Surrogate-model predictions

PdCu$_{3}$(100) (Pm$\bar{3}$m) deposited on Sr$_{3}$SnO(100) (Pm$\bar{3}$m) / ML-r²SCAN+rVV10 / separation work 2.15 J/m²